Estimates from a network trained on simulations (not simulated directly).

ML-DFT (r2SCAN) gives LiSc3Nb3S7 (space group Cmm2) a reflectivity for light of wavelength 550 nm of 41 %.
ML-DFT (r2SCAN) predicts that Ra2V4Te3O18 (space group C2/c, monoclinic) has an E_coh (SOC) of 5.2 eV atom⁻¹.